Approximate values from a learned model:

formula  space group  case  method  remark  result
Cu$_{23}$O$_{24}$Sr  P$\bar{1}$  point defect Vac$_{O}^{0}$, O-rich  ML-r2SCAN meta-GGA  -  ΔE$_{f}$ 2.20 eV
TmZn2O2(AsO4)  Pnma  Zn migration by the vacancy mechanism, charge: 2, path: the easiest  ML-HSE06 on a learned potential's paths  -  migration energy barrier 0.86 eV
a-Se$_{0.47}$Si$_{0.31}$As$_{0.22}$  -  -  ML-r2SCAN with HSE06's shift  a learned potential made the glass; this method failed a lab check  predicted optical band gap (Tauc) 2.03 eV
MgSO$_{4}$·H$_{2}$O  C2/c  at 300 K  ML-r2SCAN meta-GGA  -  isotopically pure κ$_{ph}$ 3.7 W m-1 K-1
LaO$_{6}$Sc$_{3}$  P6$_{3}$/m  point defect Mg$_{Sc}$  ML-r2SCAN with HSE06 band edges  further charges may be stable  transition level ε(+/0) measured from the VBM 0.70 eV
In$_{3}$Mg$_{3}$Rh  C2/m  -  ML-r2SCAN meta-GGA  -  ω$_{p}$ 4.93 eV
strontium thioindate (SrIn$_{2}$S$_{4}$)  Cmcm  -  ML-TASK  -  predicted band gap E$_{g}$ 1.86 eV
1L SnS$_{2}$/Ru(0001) interface  -  -  ML-r2SCAN+rVV10  -  unrelaxed work of adhesion 6.29 J/m^2